Q: What does ML-r2SCAN give for Zn₅Rb₄K₆Si₁₀O₃₀ (C2, monoclinic) (at a temperature of 300 K)?
A: The isotopically pure lattice thermal conductivity is 0.92 W/mK.

Q: What does ML-r2SCAN give for FrSiH3 (Pnma) (temperature: 300)?
A: The isotope-pure κph at T = 300 K, averaged over directions (BTE, r2SCAN) is 1.04 W/mK.

Q: What does ML-r2SCAN give for BaTiS₃ (barium titanium sulfide) (R3c, rhombohedral) (temperature: 300)?
A: The isotope-pure κph at T = 300 K, averaged over directions (BTE, r2SCAN) is 1.82 W/mK.

Q: What does ML-r2SCAN+rVV10 give for Ag₂LaKS₃ (Amm2, orthorhombic) (at a temperature of 300 K)?
A: The isotopically pure lattice thermal conductivity is 0.89 W/mK.